ML-r²SCAN+rVV10 with HSE06 band edges predicts that Au(100) on top of BAs(110), fit 3 (remark: this method failed a lab check) has an Ec − EF at the interface of 1.35 eV.
ML-r²SCAN+rVV10 with HSE06 band edges predicts that P63/mmc Mo2GaC(0001) on Cmc21 Si2N2O(110) (remark: this method failed a lab check) has an Ec − EF at the interface of 3.63 eV.